At the ML-r²SCAN with HSE06 band edges level, lithium replacing strontium (LiSr) in Ba6SrZr(BO3)6 (R-3) (at the chemical potential limit most favorable to the defect) (remark: further charges may be stable) shows a defect formation energy at mid-gap of 0.35 eV.
According to ML-r²SCAN with HSE06 band edges, aluminum replacing zinc (AlZn) in Mg3ZnO4 (P-43m) (at the chemical potential limit most favorable to the defect) (remark: further charges may be stable) has a defect formation energy at mid-gap of -0.84 eV.
At the ML-r²SCAN+rVV10 with HSE06 band edges level, F on Te's site in Cu3NbTe4 (P-43m) (in the growth that favours it most) (remark: further charges may be stable) shows a defect formation energy at mid-gap of 2.25 eV.
According to ML-r²SCAN with HSE06 band edges, a sulfur vacancy (VS) in Tl5CeS4 (C2/m) (at the chemical potential limit most favorable to the defect) (remark: further charges may be stable) has a defect formation energy at mid-gap of 1.09 eV.
According to ML-r²SCAN with HSE06 band edges, nickel replacing calcium (NiCa) in Ca4BeBi2O8 (P-3m1) (at the chemical potential limit most favorable to the defect) (remark: further charges may be stable) has a defect formation energy at mid-gap of 0.94 eV.
According to an ML model of the study of a defect (r²SCAN, against HSE06's band edges, with one trapped carrier's self-interaction removed), nickel on the silicon site (NiSi) in Ni2SiO4 (Fddd) (remark: further charges may be stable) has an E_form (mid-gap Fermi level, growth conditions favoring the defect) of 1.50 eV.
At the ML model of the study of a defect (r²SCAN, against HSE06's band edges) level, phosphorus replacing molybdenum (PMo) in WMoO6 (Amm2) (remark: further charges may be stable) shows an E_form (mid-gap Fermi level, growth conditions favoring the defect) of 2.25 eV.
According to an ML model of the study of a defect (r²SCAN+rVV10, against HSE06's band edges, with one trapped carrier's self-interaction removed), silicon replacing phosphorus (SiP) in Al14As3P11 (P3) (remark: further charges may be stable) has an E_form (mid-gap Fermi level, growth conditions favoring the defect) of 0.83 eV.
At the ML-r²SCAN+rVV10 with HSE06 band edges level, interstitial Cd in HgCd3Te4 (P-4m2) (in the growth that favours it most) (remark: further charges may be stable) shows a defect formation energy at mid-gap of 1.18 eV.
At the ML-r²SCAN with HSE06 band edges level, F on O's site in CaZn3O4 (Cm) (in the growth that favours it most) (remark: further charges may be stable) shows a defect formation energy at mid-gap of -0.89 eV.
At the ML-r²SCAN with HSE06 band edges level, lithium replacing magnesium (LiMg) in Bi2MgCeO6 (R3) (at the chemical potential limit most favorable to the defect) (remark: further charges may be stable) shows a defect formation energy at mid-gap of 0.10 eV.
According to ML-r²SCAN with HSE06 band edges, Se on Sb's site in TiCoSb (F-43m) (in the growth that favours it most) (remark: further charges may be stable) has a defect formation energy at mid-gap of 0.56 eV.
According to an ML model of the study of a defect (r²SCAN+rVV10, against HSE06's band edges), copper in an interstitial position (Cu_i) in Be3Sn2SiAs6 (I-42d) (remark: further charges may be stable) has an E_form (mid-gap Fermi level, growth conditions favoring the defect) of 1.52 eV.
According to ML-r²SCAN+rVV10 with HSE06 band edges, Al on Zn's site in CdZnSeS (Pca21) (in the growth that favours it most) (remark: further charges may be stable) has a defect formation energy at mid-gap of -0.46 eV.
At the ML-r²SCAN with HSE06 band edges level, iron replacing cobalt (FeCo) in CoAsP (P2_1) (at the chemical potential limit most favorable to the defect) (remark: further charges may be stable) shows a defect formation energy at mid-gap of 1.15 eV.
According to an ML model of the study of a defect (r²SCAN+rVV10, against HSE06's band edges), interstitial F in Sn3WO6 (C2/c) (remark: further charges may be stable) has an E_form (mid-gap Fermi level, growth conditions favoring the defect) of 0.85 eV.
According to ML-r²SCAN with HSE06 band edges, H on O's site in BaMo4O8(PO4)2 (I-42m) (in the growth that favours it most) (remark: further charges may be stable) has a defect formation energy at mid-gap of 1.58 eV.
According to ML-r²SCAN with HSE06 band edges, nitrogen replacing oxygen (NO) in LaCO (C2/m) (at the chemical potential limit most favorable to the defect) (remark: further charges may be stable) has a defect formation energy at mid-gap of 1.27 eV.
At the ML-r²SCAN with HSE06 band edges level, zirconium replacing scandium (ZrSc) in Ba3Sc4O9 (R-3m) (at the chemical potential limit most favorable to the defect) (remark: further charges may be stable) shows a defect formation energy at mid-gap of -1.15 eV.
At the ML-r²SCAN with HSE06 band edges level, lithium replacing calcium (LiCa) in CaPb3Te4 (Cmmm) (at the chemical potential limit most favorable to the defect) (remark: further charges may be stable) shows a defect formation energy at mid-gap of -0.38 eV.
According to ML-r²SCAN with HSE06 band edges, Sr on Ba's site in BaCuScS3 (Cmcm) (in the growth that favours it most) (remark: further charges may be stable) has a defect formation energy at mid-gap of 0.01 eV.
At the ML model of the study of a defect (r²SCAN, against HSE06's band edges, with one trapped carrier's self-interaction removed) level, copper replacing germanium (CuGe) in Ca5Ge3O11 (P-1) (remark: further charges may be stable) shows an E_form (mid-gap Fermi level, growth conditions favoring the defect) of 1.46 eV.
According to an ML model of the study of a defect (r²SCAN, against HSE06's band edges, with one trapped carrier's self-interaction removed), silver in an interstitial position (Ag_i) in Zn2TiO4 (Imma) (remark: further charges may be stable) has an E_form (mid-gap Fermi level, growth conditions favoring the defect) of 2.98 eV.
At the ML-r²SCAN+rVV10 with HSE06 band edges level, a tellurium vacancy (VTe) in Na2In2Te3S (C2) (at the chemical potential limit most favorable to the defect) (remark: further charges may be stable) shows a defect formation energy at mid-gap of 1.48 eV.
At the ML-r²SCAN+rVV10 with HSE06 band edges level, N on S's site in LaYSiS5 (C2/c) (in the growth that favours it most) (remark: further charges may be stable) shows a defect formation energy at mid-gap of 1.89 eV.
According to ML-r²SCAN with HSE06 band edges, Hf on Ta's site in TbTaO4 (C2/c) (in the growth that favours it most) (remark: further charges may be stable) has a defect formation energy at mid-gap of -0.48 eV.
According to an ML model of the study of a defect (r²SCAN, against HSE06's band edges), Mg on Cu's site in BiCuOSe (P4/nmm) (remark: further charges may be stable) has an E_form (mid-gap Fermi level, growth conditions favoring the defect) of 1.67 eV.
At the ML model of the study of a defect (r²SCAN, against HSE06's band edges) level, zirconium replacing zinc (ZrZn) in cation-ordered wurtzite Zn3WN4 (remark: further charges may be stable) shows an E_form (mid-gap Fermi level, growth conditions favoring the defect) of 1.67 eV.
According to an ML model of the study of a defect (r²SCAN+rVV10, against HSE06's band edges), Si on Ga's site in InGa2As3 (Cc) (remark: further charges may be stable) has an E_form (mid-gap Fermi level, growth conditions favoring the defect) of 0.14 eV.
At the ML-r²SCAN with HSE06 band edges level, Hf on Ba's site in Ba2InSbO6 (Fm-3m) (in the growth that favours it most) (remark: further charges may be stable) shows a defect formation energy at mid-gap of 0.86 eV.
At the ML model of the study of a defect (r²SCAN+rVV10, against HSE06's band edges) level, a sodium vacancy (VNa) in NaInS2 (Pna2_1) (remark: further charges may be stable) shows an E_form (mid-gap Fermi level, growth conditions favoring the defect) of 0.96 eV.
At the ML-r²SCAN with HSE06 band edges level, phosphorus replacing oxygen (PO) in Ba2SrWO6 (C2/m) (at the chemical potential limit most favorable to the defect) (remark: further charges may be stable) shows a defect formation energy at mid-gap of 1.85 eV.